Machine-learning estimates, not calculations

[ML-HSE06] monoclinic HfO2, interstitial K atom paired with the Si_Hf substitutional defect at nearest-neighbour distance: binding energy of the complex formed via Si_Hf(-1) + K_i(+1) → Si_Hf–K_i(0) = 1.07 eV